amorphous Si₂₂.₆Ta₉.₂O₆₈.₂
functional: ML-r2SCAN+rVV10
remark: a learned potential made the glass
modulus of elasticity: 68 GPa

amorphous Ge4Se96
functional: ML-r2SCAN+rVV10
remark: a learned potential made the glass
modulus of elasticity: 11.5 GPa

amorphous Sn62In38 oxide
functional: ML-r2SCAN+rVV10
remark: a learned potential made the glass
modulus of elasticity: 121 GPa

amorphous Al61Si27Ti12 oxide
functional: ML-r2SCAN+rVV10
remark: a learned potential made the glass
modulus of elasticity: 119 GPa

amorphous C48Si27N25 at 2.801 g/cm³
functional: ML-r2SCAN+rVV10
remark: a learned potential made the glass
modulus of elasticity: 270 GPa

amorphous Sn28In27Ga25Al20 oxide
functional: ML-r2SCAN+rVV10
remark: a learned potential made the glass
modulus of elasticity: 124 GPa

amorphous aluminum-nitrogen-oxygen (83 at.% Al, 13 at.% N and 4 at.% O, 2.504 g/cm3)
functional: ML-r2SCAN+rVV10
remark: a learned potential made the glass
modulus of elasticity: 127 GPa

amorphous iron-gallium-boron (48 at.% Fe, 16 at.% Ga and 36 at.% B)
functional: ML-DFT (r2SCAN)
remark: a learned potential made the glass; the modulus is about 15% above a fully relaxed glass's
modulus of elasticity: 179 GPa

amorphous Al₁₄.₆Hf₁₃.₄La₉.₃O₆₂.₇
functional: ML-r2SCAN+rVV10
remark: a learned potential made the glass
modulus of elasticity: 119 GPa

amorphous Hf₁₆.₈Y₁₄.₇Al₅.₁O₆₃.₄
functional: ML-r2SCAN+rVV10
remark: a learned potential made the glass
modulus of elasticity: 133 GPa

amorphous Pb₂₃.₂Ba₁₈.₉Bi₆.₃O₅₁.₆
functional: ML-r2SCAN+rVV10
remark: a learned potential made the glass
modulus of elasticity: 30.9 GPa

amorphous arsenic-tellurium-selenium (31 at.% As, 37 at.% Te and 32 at.% Se)
functional: ML-r2SCAN+rVV10
remark: a learned potential made the glass
modulus of elasticity: 16.8 GPa

amorphous Al₂₈.₁Zr₉.₉O₆₂
functional: ML-r2SCAN+rVV10
remark: a learned potential made the glass
modulus of elasticity: 151 GPa

melt-quenched amorphous Sn<sub>0.41</sub>La<sub>0.34</sub>Ga<sub>0.2</sub>Ti<sub>0.05</sub>O<sub>1.73</sub>
functional: ML-r2SCAN+rVV10
remark: a learned potential made the glass
modulus of elasticity: 101 GPa

amorphous zirconium-nickel-phosphorus (50 at.% Zr, 38 at.% Ni and 12 at.% P)
functional: ML-DFT (r2SCAN)
remark: a learned potential made the glass; the modulus is about 15% above a fully relaxed glass's
modulus of elasticity: 104 GPa

amorphous iron-zirconium-tantalum-phosphorus (52 at.% Fe, 15 at.% Zr, 4 at.% Ta and 29 at.% P)
functional: ML-DFT (r2SCAN)
remark: a learned potential made the glass; the modulus is about 15% above a fully relaxed glass's
modulus of elasticity: 146 GPa

amorphous iron-germanium-phosphorus (67 at.% Fe, 15 at.% Ge and 18 at.% P)
functional: ML-DFT (r2SCAN)
remark: a learned potential made the glass; the modulus is about 15% above a fully relaxed glass's
modulus of elasticity: 133 GPa

amorphous indium-germanium-tellurium (10 at.% In, 5 at.% Ge and 85 at.% Te)
functional: ML-r2SCAN+rVV10
remark: a learned potential made the glass
modulus of elasticity: 20.6 GPa

amorphous Ta30Te47S23
functional: ML-r2SCAN+rVV10
remark: a learned potential made the glass
modulus of elasticity: 34.6 GPa

amorphous Sn₁₆.₇Ge₁₁.₉W₃.₅O₆₇.₈
functional: ML-r2SCAN+rVV10
remark: a learned potential made the glass
modulus of elasticity: 83 GPa

amorphous Al₃₈.₆W₁.₆O₅₃.₈N₆
functional: ML-r2SCAN+rVV10
remark: a learned potential made the glass
modulus of elasticity: 167 GPa

amorphous Bi₂₉.₇W₁₁.₆O₁₇.₆N₄₁.₁
functional: ML-r2SCAN+rVV10
remark: a learned potential made the glass
modulus of elasticity: 52.6 GPa

amorphous gallium-germanium-arsenic-selenium (17 at.% Ga, 38 at.% Ge, 25 at.% As and 20 at.% Se)
functional: ML-r2SCAN+rVV10
remark: a learned potential made the glass
modulus of elasticity: 55 GPa

amorphous Zn₃₅.₅Mg₆.₆Sn₅.₂O₅₂.₆
functional: ML-r2SCAN+rVV10
remark: a learned potential made the glass
modulus of elasticity: 102 GPa